| Crystal | Space group | Method | Estimated bandgap energy [eV] |
|---|---|---|---|
| Al<sub>4</sub>Fe<sub>3</sub>V | Pmma | ML-r²SCAN | 0.0 |